# Predictions of a model fitted to DFT for materials that may not exist

ML-r2SCAN+rVV10 predicts that GaPbO4 (space group R-3m) has a predicted band gap of 0.00 eV.
ML-r2SCAN+rVV10 gives a dilute Mn solute in Sb (space group R-3m) a heat of solution from its element of 0.63 eV.
ML-r2SCAN meta-GGA predicts that In2S4Y (space group Cmmm) has a formation energy of -1.20 eV per atom.
ML-r2SCAN+rVV10 gives Br4CsPbRb (space group I4mm) an electron effective mass of 0.35 electron masses.
ML-PBEsol+U predicts that CrF6Mn (space group R-3) has a static dielectric constant of 6.40.
ML-r2SCAN+rVV10 with HSE06 band edges gives hexagonal Co (10-10) on an orthorhombic Zn2SnO4 (010) [spinel (110)] substrate (remark: this method failed a lab check) an electron barrier of 0.36 eV.
ML-r2SCAN with HSE06 band edges gives substitutional La on the Sr site in Se3SrZn2 (space group Immm) (remark: further charges may be stable) a transition level above valence band (+1/0) of 1.81 eV.
ML-r2SCAN+rVV10 with HSE06 band edges predicts that a F-on-Br antisite in BiBrF6I2Sb2 (space group P4/nmm) (growth conditions giving the lowest defect formation energy) (remark: further charges may be stable) has a formation energy with Fermi level in mid gap of 0.42 eV.